| Crystal | Symmetry | Functional | Static relative permittivity |
|---|---|---|---|
| BaY<sub>2</sub>O<sub>4</sub> | Pnma | ML-r2SCAN meta-GGA | 18.0 |
| Ca<sub>4</sub>(CN<sub>2</sub>)N<sub>2</sub> | Pnma | ML-r2SCAN meta-GGA | 14.5 |
| Ca<sub>2</sub>F<sub>3</sub>Br | P-3m1 | ML-r2SCAN and HSE06 | 7.6 |
| In<sub>2</sub>TiO<sub>5</sub> | Cmcm | ML-r2SCAN meta-GGA | 18.9 |
| In2AlN3 | I-4m2 | ML-r2SCAN meta-GGA | 11.3 |
| Li<sub>4</sub>MgZn<sub>2</sub>S<sub>5</sub> | P-4m2 | ML-r2SCAN meta-GGA | 8.4 |
| Bi<sub>4</sub>Al<sub>7</sub>CrO<sub>18</sub> | P2 | ML-r2SCAN+U and HSE06 | 16.1 |
| Li3MoN3 | Cmme | ML-r2SCAN meta-GGA | 11.7 |